Machine-learning estimates (not simulated directly)

Calculations on Pd₅Sr₂As₂ [P4/mmm] with ML-r2SCAN meta-GGA yield a formation energy of -0.7 eV per atom.
With ML-r2SCAN+U, we obtain for the (101̄) facet of La₃VO₈H₃ [P2₁/m] a specific surface energy of 0.7 J m-2.
With ML-r2SCAN and r2SCAN+rVV10, we obtain for In₃AlSb₄Te₈S₄ [C2/m] an electronic contribution to the dielectric constant of 13.
With ML-r2SCAN meta-GGA, we obtain for amorphous (SnO₂)₀.₆₄₉(SiO₂)₀.₂₇(Ga₂O₃)₀.₀₈₁ (remark: a learned potential made the glass) a zero-frequency dielectric constant of 11.
Calculations on Li on the Cd site (Li_Cd) in ZnCdMgO₃ [Pna2₁] with ML-r2SCAN with HSE06 band edges (remark: further charges may be stable) yield an E(1-/0) - E_VBM of 0.9 eV.
Calculations on the (10-12) surface of KLiMg11O10F4 [P-3m1] with ML-r2SCAN meta-GGA yield a specific surface energy of 1.1 J m-2.
Calculations on BaYCuSeTe2 [Cc] with ML-r2SCAN meta-GGA yield a static dielectric constant of 16.
With ML-r2SCAN meta-GGA, we obtain for HgAu₁₅Mg₄₀ [P1] a formation energy of -0.4 eV per atom.
With ML-r2SCAN meta-GGA, we obtain for BeNiGe₂N₄ [Pmn2₁] a high-frequency dielectric constant ε_∞ (r2SCAN) of 6.3.
With ML-r2SCAN+rVV10, we obtain for Y2C2Sb [C2/m] a predicted VBM–CBM gap of 0.0 eV.
With ML-r2SCAN+rVV10, we obtain for K₅Cl₂F₃ [C2/m] an effective mass of holes of 6 m_0.
With ML-r2SCAN+rVV10, we obtain for amorphous Sn81Nb19 oxide (remark: a learned potential made the glass) a mass density ρ_m of 6.2 g cm⁻³.
Calculations on C₇H₁₂Li₂O₁₁S [P1̄] with ML-evGW0 yield a predicted VBM–CBM gap of 6.1 eV.
Calculations on amorphous Ge24Cd5Te40Se31 with ML-HSE06 hybrid DFT (remark: a learned potential made the glass) yield a predicted band gap excluding tail states of 1.6 eV.
Calculations on the 1L-PtTe₂/Ti₂CCl₂ interface with ML-r2SCAN+rVV10 with HSE06 band edges (remark: this method failed a lab check) yield a Schottky barrier to the conduction band of 0.8 eV.
Calculations on Li3Mg2Ni9Sn4Pd3 [Cc] with ML-r2SCAN meta-GGA yield a predicted VBM–CBM gap of 0.0 eV.
With ML-r2SCAN+U, we obtain for NpTl₂O₂Br₄ [C2/m] a predicted VBM–CBM gap of 1.7 eV.
Calculations on Zr₃Cu₄Si₂/c-BN(001) with ML-r2SCAN with HSE06 band edges (remark: this method failed a lab check) yield a Schottky barrier to the conduction band of 3.2 eV.
Calculations on the (101) facet of Al₂CaBa₂O₆ [I4/mmm] (from the bulk band edges) with ML-HSE06 hybrid DFT yield an ionisation energy of 4.9 eV.
Calculations on SnCs₂F₆ [P3̄m1] with ML-r2SCAN meta-GGA yield an effective mass of holes of 23 m_0.
Calculations on amorphous La54Si21Hf17Al8 oxide with ML-r2SCAN with HSE06's shift (remark: a learned potential made the glass; this method failed a lab check) yield a predicted Tauc gap of 5.7 eV.
Calculations on Ba2Pt3Zn6 [P-62m] with ML-r2SCAN meta-GGA yield a plasma frequency of 4.0 eV.
With ML-r2SCAN+rVV10, we obtain for amorphous Si₀.₉₁Al₀.₀₉O₁.₁₀₃N₀.₅₆₈ (remark: a learned potential made the glass) an E of 131 GPa.
With ML-HSE06+SOC, we obtain for the Zn₀.₂₅Mg₀.₇₅S/ZnS₀.₄₃₇₅Se₀.₅₆₂₅ heterojunction on Zn₀.₉₃₇₅Cd₀.₀₆₂₅S(001) (remark: this method failed a lab check) a valence band discontinuity ΔE_v (positive if higher in Zn₀.₂₅Mg₀.₇₅S) of -1.2 eV.
Calculations on the (130) facet of OsMoB [Pbam] with ML-r2SCAN meta-GGA yield an electron work function of 4.9 eV.
Calculations on CdBaOS [Cmcm] with ML-r2SCAN meta-GGA yield a predicted VBM–CBM gap of 2.2 eV.
Calculations on Cs₂B₂S₃O₁₃ [P2₁/c] with ML-r2SCAN meta-GGA (remark: without LO-TO splitting) yield a maximum zone-center phonon frequency (no LO-TO splitting) of 1386 cm⁻¹.
With ML-r2SCAN+rVV10, we obtain for amorphous (SiO₂)₀.₆₃₂(Al₂O₃)₀.₁₇(CaO)₀.₁₉₉ (remark: a learned potential made the glass) an E of 77 GPa.
Calculations on Li on Ca's site in CaH2P2O7 [C2/c] with ML-r2SCAN with HSE06 band edges (remark: further charges may be stable) yield an E(1-/0) - E_VBM of 2.5 eV.
With ML-r2SCAN meta-GGA, we obtain for the (10-10) surface of Gd7Mg7Zn2Co [P63] a specific surface energy of 0.9 J m-2.
Calculations on Mg on the Al site (Mg_Al) in AlZnON [Pmc2₁] with ML-HSE06 hybrid DFT (remark: further charges may be stable) yield an E(1-/0) - E_VBM of 0.8 eV.
Calculations on F on the O site (F_O) in SnSr₂O₄ [Cmce] with ML-DD-RSH-CAM (remark: further charges may be stable) yield an E(0/1+) - E_VBM of 5.8 eV.